Calculated results with some random noise added

- ferroelectric orthorhombic HfO2, one Al atom in place of a host Hf atom with Ta occupying one Hf site as its nearest neighbour: approximate HSE06 binding energy (positive if they attract) (Al_Hf(-1) + Ta_Hf(+1) → Al_Hf–Ta_Hf(0)) 0.62 eV
- diamond cubic Si in Fd-3m, Pt on Si's site next to interstitial Li: approximate HSE06 association energy for Pt_Si(-1) + Li_i(+1) → Pt_Si–Li_i(0) 0.56 eV